Estimated by a model fitted to DFT

Within ML-r2SCAN, Ca diffusing interstitially in garnet Y3Al5O12 (Ia-3d, no. 230) (charge state +2) is found to have a migration barrier of 1.12 eV.
The Ga-Br pair (GaSi–BrO) in alpha-quartz SiO2 (P3_221, no. 154) was studied in ML-HSE06 (remark: shallow levels aren't counted), where its trap level Et − Ev (2-/0) equals 6.76 eV.
Within estimated HSE06, the O-Fe pair (OZn–FeZn) in zinc oxide (ZnO) (remark: shallow levels aren't counted) is found to have a trap level Et − Ev (-/0) of 2.13 eV.
Within ML-HSE06, the Ti-Ca pair (TiGa–CaZn) in indium gallium zinc oxide (InGaZnO4) (P2/m, no. 10) (ordered alloy structure) is found to have a binding energy of the complex (Ca_Zn^{0} + Ti_Ga^{+} → (Ca_Zn-Ti_Ga)^{+}, energy released on pairing) of 0.1 eV.